Values estimated by a neural network for known or invented materials (not first-principles results)

Calculations on a (210)-oriented surface of tantalum telluride (TaTe) in #62 with an ML model of the study of adsorption in HSE06 (starting from r2SCAN+rVV10's structures) yield an Ead of S using HSE06 of -1.52 eV.

With ML-HSE06, we obtain for Ca2CrO6Sb in #14 a high-frequency dielectric constant of 4.07.

With ML-r2SCAN with hybrid band edges, we obtain for the amorphous Ge0.9Ti0.1O2/ML MoS2 interface (remark: a learned potential made the glass; this method failed a lab check) an electron injection barrier of 1.00 eV.

With ML-r2SCAN, we obtain for the (105) surface of Y24MgZr8In7 in I4mm a vacuum work function of 3.46 eV.